Surrogate-model predictions for real and hypothetical materials.

Crystal	Method	Remark	Contact angle [°]
film of NiAl(110) on NbSi2(11−21)	ML-r²SCAN+rVV10	this method failed a lab check	57
film of Al(001) on RuO2(101)	ML-r²SCAN+rVV10	this method failed a lab check	0
film of Cu3Au(111) on Ti-terminated CaTiO3(010)	ML-r²SCAN+rVV10	this method failed a lab check	111
film of NiAl(110) on Na2O(111)	ML-r²SCAN+rVV10	this method failed a lab check	140
film of Fe(110) on Pt2Si(112)	ML-r²SCAN+rVV10	this method failed a lab check	66
film of Fe(110) on Si-terminated La2SiO5(010)	ML-r²SCAN+rVV10	this method failed a lab check	125
film of Ni(001) on KMgF3(110)	ML-r²SCAN+rVV10	this method failed a lab check	138
Cr(110) on HfGeO4(001) (scheelite structure)	ML-r²SCAN+rVV10	this method failed a lab check	105
film of Tl(0001) on SrF2(110)	ML-r²SCAN+rVV10	this method failed a lab check	105
film of Ir(111) on Nb2C(0001)	ML-r²SCAN+rVV10	this method failed a lab check	4
film of Ir(111) on La-terminated La2SiO5(010)	ML-r²SCAN+rVV10	this method failed a lab check	128
film of Fe(110) on Ta2Si(101)	ML-r²SCAN+rVV10	this method failed a lab check	55
film of NiAl(110) on AlF3(10−10)	ML-r²SCAN+rVV10	this method failed a lab check	151
Mo(110) on ZrO2-ended BaZrO3(001) (cubic perovskite structure)	ML-r²SCAN+rVV10	this method failed a lab check	122
Ca(001) on LaScO3(100) (orthorhombic perovskite structure)	ML-r²SCAN+rVV10	this method failed a lab check	1
film of Ba(110) on Y2Si2O7(110)	ML-r²SCAN+rVV10	this method failed a lab check	11
film of Sc(0001) on MoB(112)	ML-r²SCAN+rVV10	this method failed a lab check	0
Zn(0001) on K-ended KMgF3(001) (cubic perovskite structure)	ML-r²SCAN+rVV10	this method failed a lab check	118
film of Pd(001) on Ti-terminated Ti3SiC2(0001)	ML-r²SCAN+rVV10	this method failed a lab check	0
film of Ni(001) on NbSi2(0001)	ML-r²SCAN+rVV10	this method failed a lab check	44
film of Ir(111) on layered boron nitride-structured BN(0001)	ML-r²SCAN+rVV10	this method failed a lab check	146
film of TiN(001) on HfC(001)	ML-r²SCAN+rVV10	this method failed a lab check	102
film of Re(0001) on CoO-terminated PtCoO2(01−11)	ML-r²SCAN+rVV10	this method failed a lab check	89
film of W(110) on Li2CO3(001)	ML-r²SCAN+rVV10	this method failed a lab check	151
film of TiN(001) on polar orthorhombic hafnia-structured ZrO2(210)	ML-r²SCAN+rVV10	this method failed a lab check	106
Al(111) on Y2SiO5(−111) (X2 oxyorthosilicate structure)	ML-r²SCAN+rVV10	this method failed a lab check	90
film of Pt(111) on CoSi2(110)	ML-r²SCAN+rVV10	this method failed a lab check	0
Mo(110) on TiAl-ended Ti3AlC(001) (antiperovskite structure)	ML-r²SCAN+rVV10	this method failed a lab check	83
film of Cu(001) on PdCoO2(01−11)	ML-r²SCAN+rVV10	this method failed a lab check	82
film of Ir(111) on Zr-terminated ZrB2(0001)	ML-r²SCAN+rVV10	this method failed a lab check	9
film of TiN(001) on YAlO3(100)	ML-r²SCAN+rVV10	this method failed a lab check	104
film of Hf(0001) on Ti-terminated CaTiO3(010)	ML-r²SCAN+rVV10	this method failed a lab check	71